Estimates for ideal, clean interfaces

compound, functional, remark, work of separation [J/m²]
tetragonal TaAs(103)/cubic LaSb(100), ML-estimated r2SCAN+rVV10, -, 0.99
Zr-terminated CaZrO₃(010)–Ta(110) interface, ML-estimated r2SCAN+rVV10, this method failed a lab check: a work of adhesion's change between two substrates, 2.26